Surrogate-model predictions

ML-DFT-HSE06 run on HfO4Zr in Pc, #7, pair made of hafnium-site calcium and the carbon interstitial, an ordered alloy (remark: shallow levels aren't counted) finished: (4-/2-) transition level above the valence band = 4.07 eV
ML-predicted DFT-HSE06 run on α-Al2O3 in R-3c, #167, pair made of the oxygen vacancy and the copper interstitial (remark: shallow levels aren't counted) finished: (-/0) acceptor level above the valence band = 6.95 eV